ML estimates for real and hypothetical materials (not calculations):

According to ML-r2SCAN+rVV10, 1L PdS2 in contact with TiSe2 has a Wad (unrelaxed) of 0.28 J m-2.
At the ML-r2SCAN+rVV10 level, monolayer PtTe2 on TaSe2 shows a Wad (unrelaxed) of 0.34 J m-2.
According to ML-r2SCAN+rVV10, 1L ZrS2 in contact with In(001) has a Wad (unrelaxed) of 0.53 J m-2.
According to ML-r2SCAN+rVV10, 1L SnS in contact with PdBi2 has a Wad (unrelaxed) of 0.41 J m-2.
According to ML-r2SCAN+rVV10, 1L Bi2Se3 in contact with Zn(0001) has a Wad (unrelaxed) of 0.45 J m-2.
At the ML-r2SCAN+rVV10 level, 1L ZrSe3 in contact with Tl(0001) shows a Wad (unrelaxed) of 0.90 J m-2.
According to ML-r2SCAN+rVV10, 1L ZrSe3 in contact with ZrSiS has a Wad (unrelaxed) of 0.36 J m-2.
According to ML-r2SCAN+rVV10, 1L WSi2N4 in contact with IrO2(110) has a Wad (unrelaxed) of 0.55 J m-2.
At the ML-r2SCAN+rVV10 level, 1L Bi2Se3 in contact with Sn(100) shows a Wad (unrelaxed) of 0.40 J m-2.
According to ML-r2SCAN+rVV10, 1L WSSe (S side down) in contact with Ru(11-20) has a Wad (unrelaxed) of 1.80 J m-2.
According to ML-r2SCAN+rVV10, 1L h-BN in contact with Re(10-10) has a Wad (unrelaxed) of 0.72 J m-2.
At the ML-r2SCAN+rVV10 level, 1L InSe in contact with NbC(100) shows a Wad (unrelaxed) of 0.53 J m-2.
At the ML-r2SCAN+rVV10 level, 1L InSe in contact with Zn(0001) shows a Wad (unrelaxed) of 0.35 J m-2.
At the ML-r2SCAN+rVV10 level, 1L PtSe2 in contact with Cr(110) shows a Wad (unrelaxed) of 2.25 J m-2.
According to ML-r2SCAN+rVV10, 1L WSi2N4 in contact with NiTe2 has a Wad (unrelaxed) of 0.28 J m-2.
At the ML-r2SCAN+rVV10 level, 1L ZrNCl in contact with NiTe2 shows a Wad (unrelaxed) of 0.22 J m-2.
According to ML-r2SCAN+rVV10, monolayer SnSe2 on Sn(101) has a Wad (unrelaxed) of 0.87 J m-2.
According to ML-r2SCAN+rVV10, 1L PtSe2 in contact with Co(10-10) has a Wad (unrelaxed) of 1.63 J m-2.
According to ML-r2SCAN+rVV10, 1L WSSe (S side down) in contact with NiTe2 has a Wad (unrelaxed) of 0.29 J m-2.
According to ML-r2SCAN+rVV10, monolayer ZrSe2 on TaN(100) has a Wad (unrelaxed) of 1.69 J m-2.
According to ML-r2SCAN+rVV10, monolayer MoS2 on Mg(10-10) has a Wad (unrelaxed) of 0.66 J m-2.
According to ML-r2SCAN+rVV10, 1L GeSe in contact with Ag(110) has a Wad (unrelaxed) of 0.97 J m-2.
According to ML-r2SCAN+rVV10, 1L SnS in contact with Pd(110) has a Wad (unrelaxed) of 3.01 J m-2.
At the ML-r2SCAN+rVV10 level, 1L GaS in contact with Zr(10-10) shows a Wad (unrelaxed) of 6.40 J m-2.